Machine-learning estimates, not calculations

{"compound": "monoclinic ZrO2", "system": "single Si atom replacing O paired with a vacancy left by a missing O atom at nearest-neighbour distance", "method": "estimated HSE06", "remark": "shallow levels aren't counted", "E_C − ε(+8/+6) [eV]": 3.61}
{"compound": "o-HfO2", "space_group": "Pca21", "system": "Lu atom occupying a Hf site next to an O vacancy", "method": "surrogate HSE06", "binding energy for all-neutral constituents [eV]": 3.82}
{"compound": "Sc2O3", "space_group": "Ia-3", "system": "Re_Sc with a neighbouring V_Sc carrying total charge -4, bixbyite", "method": "surrogate r2SCAN", "energy barrier for diffusion (excluding formation) [eV]": 2.94}
{"compound": "4H-SiC", "system": "Mg substituting for Si paired with an extra, interstitial Ni atom", "method": "ML-HSE06", "energy lowering upon pairing, Mg_Si(0) + Ni_i(+1) → Mg_Si–Ni_i(+1) [eV]": 1.54}
{"compound": "HfZrO4", "space_group": "Pc", "system": "titanium in place of one hafnium atom beside silver replacing a hafnium atom, an ordered alloy", "method": "ML-HSE06", "energy released by the reaction Ag_Hf(-3) + Ti_Hf(0) → Ag_Hf–Ti_Hf(-3) [eV]": 0.34}
{"compound": "hexagonal La2O3", "space_group": "P-3m1", "system": "As_La-H_i pair", "method": "ML-predicted HSE06", "neutral complex dissociation energy [eV]": 1.79}
{"compound": "α-Al2O3", "space_group": "R-3c", "system": "complex of hafnium in place of one aluminum atom and tin substituting for aluminum", "method": "ML-predicted HSE06", "remark": "shallow levels aren't counted", "thermodynamic 0/-1 level above the valence band [eV]": 7.08}
{"compound": "silicon", "system": "As atom occupying a Si site next to O replacing a Si atom", "method": "ML-predicted HSE06", "defect-pair binding energy for As_Si(+1) + O_Si(-1) → As_Si–O_Si(0) [eV]": 1.62}
{"compound": "α-quartz SiO2", "system": "Mg-on-Si substitution in the first coordination shell of the O interstitial", "method": "estimated HSE06", "charge-neutral pair binding energy [eV]": 2.5}
{"compound": "wurtzite ZnO", "space_group": "P63mc", "system": "Ga on O's site next to interstitial H", "method": "ML-HSE06", "remark": "shallow levels aren't counted", "+2/0 level relative to the VBM [eV]": 1.18}
{"compound": "BN", "space_group": "P63/mmc", "system": "interstitial Pt diffusion, hexagonal, charge +1", "method": "ML-r2SCAN", "energy barrier for diffusion (excluding formation) [eV]": 0.4}
{"compound": "β-Ga2O3", "system": "first-neighbour pair formed by substitutional Zn on the Ga site and substitutional Lu on the Ga site", "method": "ML-predicted HSE06", "binding energy (positive if they attract) (Lu_Ga(0) + Zn_Ga(0) → Lu_Ga–Zn_Ga(0)) [eV]": 0.09}
{"compound": "zinc-blende GaAs", "system": "complex of substitutional Si on the Ga site and substitutional Se on the As site at nearest-neighbour separation", "method": "ML-predicted HSE06", "remark": "shallow levels aren't counted", "ε(+2/0) referenced to the valence band edge [eV]": 1.11}
{"compound": "2H-MoS2", "space_group": "P63/mmc", "system": "K_Mo-La_Mo complex", "method": "surrogate HSE06", "pair binding energy (K_Mo(0) + La_Mo(0) → K_Mo–La_Mo(0)) [eV]": 1.55}
{"compound": "WSe2", "system": "+2 state of Sn(i), bulk 2H", "method": "ML-r2SCAN", "hopping barrier for long-range diffusion [eV]": 1.56}
{"compound": "hexagonal GaN", "system": "complex of the Te_N substitutional defect and a vacancy left by a missing N atom at nearest-neighbour separation", "method": "ML-HSE06", "remark": "shallow levels aren't counted", "distance of the +2/+1 level below the conduction band [eV]": 0.87}
{"compound": "β-Si3N4", "space_group": "P63/m", "system": "S on N's site next to S on N's site", "method": "ML-HSE06", "remark": "shallow levels aren't counted", "0/-2 level below the conduction band minimum [eV]": 0.92}
{"compound": "Cu2O", "system": "As interstitial carrying total charge +3, cuprite", "method": "ML-predicted r2SCAN", "migration barrier [eV]": 0.97}
{"compound": "cubic InP", "space_group": "F-43m", "system": "complex of Mo on the In sublattice and Cl at a site normally held by P at nearest-neighbour separation", "method": "estimated HSE06", "binding energy of the complex formed via Cl_P(+1) + Mo_In(0) → Cl_P–Mo_In(+1) [eV]": 1.21}
{"compound": "sinoite (Si2N2O)", "system": "Li_Si-Mg_Si pair", "method": "ML-estimated HSE06", "remark": "shallow levels aren't counted", "ε(0/-1) referenced to the valence band edge [eV]": 1.72}
{"compound": "rutile GeO2", "space_group": "P42/mnm", "system": "Zn replacing a Ge atom paired with a Fe interstitial", "method": "ML-estimated HSE06", "remark": "shallow levels aren't counted", "transition level above valence band (+2/+1) [eV]": 0.28}
{"compound": "diamond", "system": "nearest-neighbor pair of Cd on the C site and Bi replacing a C atom", "method": "ML-HSE06", "binding energy in the neutral charge state [eV]": 4.96}
{"compound": "AlAs", "system": "Ca substituting Al and migrating via a Al vacancy, q = -4, zinc-blende", "method": "surrogate HSE06", "migration energy [eV]": 2.12}
{"compound": "anatase TiO2", "system": "+2 state of vacancy-assisted Se on O sites (with V_O)", "method": "ML-predicted HSE06", "migration barrier [eV]": 2.2}